Approximate values: calculated results with some random noise added.

The approximate HSE06 prediction for the binding energy (positive if they attract) (between neutral defects) of a Ga-for-Mg substitution complexed with a N-for-O substitution in MgO is about 4.64 eV.
With the approximate r2SCAN functional, the migration barrier (at least along [0 0 1]) for the C–vacancy pair moving on the N sublattice in β-Si₃N₄ (P6₃/m, hexagonal, q=0) (remark: In r2SCAN a form with the empty site further from the guest, or the host further rearranged, lies up to 0.4 eV below the lowest compact form; The program warned of excitonic_instability at the lowest form or on the highest hop, so an electronic state may not be the lowest; At the highest saddle the closed shell isn't the lowest electronic state) works out to about 4.9 eV.
In the approximate HSE06 with spin–orbit coupling description of ZnO/Mg₀.₃₁₂₅Cd₀.₁₈₇₅Zn₀.₅O on ZnO(0001) (remark: this method failed a lab check: barrier for holes), the hole barrier from the first layer into the second is about 0.53 eV.
This section concerns C on Al's site next to interstitial H in α-Al2O3 (R-3c) (remark: C_Al–H_i(-4) can rearrange into a lower defect; some electrons of C_Al–H_i(-4) may be the host's own; C_Al–H_i(-4) may not be converged; the host may rearrange around C_Al–H_i(-3)), whose transition level below conduction band (-3/-4) in approximate HSE06 is 0.97 eV.
Method: approximate r2SCAN; property: binding energy (positive if they attract) (C_N(+4) + v_Al(+1) → C_N–v_Al(+5)); structure: C on N's site next to a vacancy of Al in wurtzite AlN (P63mc) (remark: C_N–v_Al(+5) can rearrange into a lower defect; C_N–v_Al(+5) may not be converged; C_N–v_Al can rearrange into a lower defect; C_N(+4) may not be converged; v_Al can rearrange into a lower defect); value: about 6.5 eV.
In this work, the transition level above valence band (+1/0) for B vacancy in BN (F-43m) at the approximate PBE0 level is about 1.2 eV.
